## non-crystalline Ge0.29As0.2Te0.51
an ML model of a learned potential results
mass density (ρ): 5.19 g/cm^3

## amorphous Si65Ti15P14Zr6 oxide
ML-r2SCAN with HSE06's shift results
remark: a learned potential made the glass; this method failed a lab check
predicted Tauc gap: 4.78 eV

## CeBr2Cl2 (space group P2/c), at 300 K
ML-r2SCAN+rVV10 results
isotopically pure lattice thermal conductivity: 0.84 W/(m·K)

## AlScF6 (space group P312, No. 149)
ML-r2SCAN results
enthalpy of formation: -3.92 eV per atom

## ZrCuAl (space group Imm2)
ML-PBEsol results
intrinsic resistivity at 300 K: 37.1 μΩ·cm

## RuCoTc2 (space group Pmmn, No. 59), (012)-oriented surface
ML-RPBE results
adsorption energy of OH calculated with the RPBE functional: -0.61 eV

## KNaC2 (space group Pnma)
ML-r2SCANh results
ε(0): 6.50

## LaPd3 on AlN(10-10)
ML-r2SCAN results
interface energy per unit area: 1.59 J/m²

## AgMg(110)/ilmenite-type MgTiO3(10−14)
ML-r2SCAN+rVV10 results
remark: this method failed a lab check
work of separation: 1.05 J/m²

## Ga6Si4Hg3Se8 (space group P21, No. 4)
ML-r2SCAN, quasi-harmonic to first order results
r²SCAN orientation-averaged coefficient of linear thermal expansion at 300 K: 9.2 10⁻⁶/K

## La(111)/Hf-terminated orthorhombic perovskite-type SrHfO3(101)
ML-r2SCAN+rVV10 with HSE06 band edges results
electron injection barrier: 1.21 eV

## Zn0.6Y0.4O1.2/Si
ML-r2SCAN with hybrid band edges results
remark: a learned potential made the glass; this method failed a lab check
electron tunneling barrier: 0.21 eV

## Ti2Eu2Si3O13 (space group C2/m, No. 12)
ML-r2SCAN results
ε(0): 17.1

## cubic HfC(100) contact on hexagonal CdS(10-10)
ML-r2SCAN+rVV10 with HSE06 band edges results
remark: this method failed a lab check
electron injection barrier: 0.64 eV

## U2RbCs12BS14 (space group C2/m, No. 12)
ML-r2SCAN+rVV10 results
predicted VBM–CBM gap: 1.17 eV

## amorphous Al63Mg19B18 oxynitride with 47% N
ML-r2SCAN results
remark: a learned potential made the glass
ε(0): 8.9

## non-crystalline Nb0.5Mg0.27Te0.23O1.98
ML-r2SCAN+rVV10 results
remark: a learned potential made the glass
Young's modulus E: 73 GPa

## Ga2AuSc2 (space group P4/mbm, No. 127)
ML-r2SCAN results
compression modulus: 103 GPa

## InScY2N (space group P4/mmm, No. 123)
ML-PBEsol results
predicted VBM–CBM gap: 0.00 eV

## W2MoGd3Cl3O12 (space group Ima2, No. 46), N_O
ML-r2SCAN with HSE06 band edges results
remark: further charges may be stable
(0/-1) acceptor level above the valence band: 1.39 eV

## Ni6Ba3Sb4As2 (space group Immm, No. 71), (100)-oriented surface
ML-BEEF-vdW, on RPBE's structures results
BEEF-vdW-computed energy of adsorption for CH3: 0.84 eV

## NiAl(110) on CaWO4(001) (scheelite structure)
ML-r2SCAN+rVV10 results
remark: this method failed a lab check
work of separation: 0.51 J/m²

## Al12Ag (space group P63/m, No. 176)
ML-r2SCAN results
shear modulus: 34.1 GPa

## junction between In0.3125Ga0.6875As0.4375P0.5625 and In0.125Ga0.875As0.6875Sb0.3125, coherently strained to (001)-oriented GaAs
ML-HSE06 + SOC results
remark: this method failed a lab check
CBM of the second layer relative to the first layer: -0.06 eV